Estimated by a model fitted to DFT

Q: What does ML-estimated r2SCAN+rVV10 give for cubic cadmium fluoride (111) on a cubic ruthenium monosilicide (100) substrate?
A: The work of separation is 1.1 J/m².

Task: estimate the ML-estimated r2SCAN+rVV10 result for fcc cobalt (100) on a tetragonal niobium arsenide (103) substrate.
Answer: work of separation 3 J/m²

Task: estimate the ML-estimated r2SCAN+rVV10 result for tetragonal Zr5Te4 (100) on a cubic LaMg (110) substrate.
Answer: work of separation 1.1 J/m²

Task: estimate the ML-estimated r2SCAN+rVV10 result for cubic hafnium nitride (100) on a tetragonal rubidium azide (001) substrate (remark: this method failed a lab check: work of separation).
Answer: work of separation 0.9 J/m²

Task: estimate the ML-estimated r2SCAN+rVV10 result for Fd-3m LuRh2(100) on Pm-3n V3Si(100).
Answer: work of separation 4.8 J/m²

Q: What does ML-estimated r2SCAN+rVV10 give for Pm-3m VRh3(100) on Fm-3m Be2C(111) (remark: this method failed a lab check: work of separation)?
A: The work of separation is 3 J/m².

Task: estimate the ML-estimated r2SCAN+rVV10 result for trigonal SrMg2As2 (0001) on an orthorhombic barium zinc oxysulfide (010) substrate.
Answer: work of separation 0.5 J/m²

Q: What does ML-estimated r2SCAN+rVV10 give for cubic Ba3SnO (100) on a D03 LaMg3 (100) substrate?
A: The work of separation is 1.4 J/m².

Q: What does ML-estimated r2SCAN+rVV10 give for fergusonite gadolinium niobate (010) on a rhombohedral RbErO2 (10-14) substrate?
A: The work of separation is 0.9 J/m².

Q: What does ML-estimated r2SCAN+rVV10 give for R3m RbIO3(11-20) on Cmc21 Y3GaO6(110)?
A: The work of separation is 0.8 J/m².

Q: What does ML-estimated r2SCAN+rVV10 give for rock-salt erbium arsenide (100) on a cubic barium stannate (110) substrate (remark: this method failed a lab check: work of separation)?
A: The work of separation is 1.4 J/m².

Task: estimate the ML-estimated r2SCAN+rVV10 result for R-3m MoB2(01-12) on Pm-3n V3Sn(111).
Answer: work of separation 5.3 J/m²

Task: estimate the ML-estimated r2SCAN+rVV10 result for hexagonal SrAg5 (10-10) on a cubic strontium fluoride (111) substrate (remark: this method failed a lab check: work of separation).
Answer: work of separation 0.6 J/m²

Q: What does ML-estimated r2SCAN+rVV10 give for tantalum nitride (10-10) (P-6m2) on a hexagonal rhenium (10-11) substrate?
A: The work of separation is 3.4 J/m².

Q: What does ML-estimated r2SCAN+rVV10 give for α-Ti2Se (110) on a monoclinic Nb2Se (100) substrate?
A: The work of separation is 2.5 J/m².

Q: What does ML-estimated r2SCAN+rVV10 give for yttrium (0001) on a Zr-terminated zirconium tin carbide (0001) substrate (remark: this method has passed no lab check, and failed one on pairs that react)?
A: The work of separation is 2.7 J/m².